Surrogate-model predictions for real and hypothetical materials

| Crystal | Space group | Theory | Conduction-band effective mass [m_0] |
|---|---|---|---|
| Y₂GeO₇C | Amm2 | ML-r2SCAN meta-GGA | 0.69 |
| Rb2PuI6 | Fm-3m | ML-r²SCAN+rVV10 | 4.2 |
| Fe₂Ca₃O₆ | I4/mmm | ML-r²SCAN+U | 2.34 |
| SrGeI₄ | P4/mmm | ML-r²SCAN+rVV10 | 0.33 |
| Dy₂PbSrO₆ | R3 | ML-r2SCAN meta-GGA | 0.61 |
| RbCs₃Br₄ | Cmmm | ML-r²SCAN+rVV10 | 0.38 |
| ZnIn14TcO24 | P-1 | ML-r2SCAN meta-GGA | 0.246 |
| CuTlSe₄ | Pna2₁ | ML-r²SCAN+rVV10 | 0.56 |
| Be4Ga3AlSe8 | P-1 | ML-r2SCAN meta-GGA | 0.50 |
| LuKCs₂As₂ | Ibam | ML-r²SCAN+rVV10 | 0.37 |
| Mo₄WFe₅Ba₁₀O₃₀ | P1̄ | ML-r²SCAN+U | 2.55 |
| sodium perchlorate | C2 | ML-r2SCAN meta-GGA | 0.68 |